ML estimates for materials that may not exist (not first-principles results)

compound  symmetry  method  reflectivity for light of wavelength 550 nm [%]
Y2Ta6AsP6Pt4  I-4m2  ML-r²SCAN  45.1
TbMg<sub>3</sub>  R-3m  ML-r²SCAN  57.7
Ti2Co4O5  Ibam  ML-r²SCAN  38.6
HfSrCuAg  P4mm  ML-r²SCAN  46.0
In4BiSb2Te2  R-3m  ML-r²SCAN  60.8
V<sub>2</sub>Ni<sub>3</sub>Co<sub>3</sub>  Pmmm  ML-r²SCAN  69.2
In<sub>6</sub>Ga<sub>2</sub>Au  C2/m  ML-r²SCAN  85.9
Ag<sub>4</sub>Si  P-42<sub>1</sub>c  ML-r²SCAN  62.2
SrMn2Ga2B  P4/mmm  ML-r²SCAN  46.7
LaMo<sub>6</sub>S<sub>8</sub> (lanthanum molybdenum sulfide)  R-3  ML-r²SCAN  43.9
YTa<sub>3</sub>Mn<sub>4</sub>  P4/mmm  ML-r²SCAN  51.5
MgZnPd<sub>6</sub>  P4/mmm  ML-r²SCAN  61.3
CaCuFe<sub>4</sub>Ga<sub>2</sub>  R-3m  ML-r²SCAN  53.8
Hf<sub>2</sub>ZrScTa<sub>2</sub>Co<sub>3</sub>  P-3m1  ML-r²SCAN  54.1
TiTa<sub>2</sub>Se<sub>2</sub>S<sub>4</sub>  P3m1  ML-r2SCAN+rVV10  29.6
MoCrNiCu  Pmmm  ML-r²SCAN  62.7
Pt<sub>6</sub>Ge<sub>5</sub>  Cmmm  ML-r²SCAN  54.0
La4Ir7Si6  Im-3m  ML-r²SCAN  50.8
NbMoPd<sub>2</sub>  P4/mmm  ML-r²SCAN  61.6
NiPt<sub>4</sub>  I4/m  ML-r²SCAN  72.2
Sr<sub>2</sub>Zn<sub>4</sub>BiPd<sub>6</sub>Pt<sub>2</sub>Au<sub>3</sub>  P-4m2  ML-r²SCAN  56.4
MoNb<sub>2</sub>W<sub>5</sub>  Fmmm  ML-r²SCAN  55.8
ZrPt<sub>2</sub>Ti<sub>2</sub>  P4/nmm  ML-r²SCAN  55.8
Ga<sub>3</sub>Y<sub>7</sub>  C2/m  ML-r²SCAN  50.8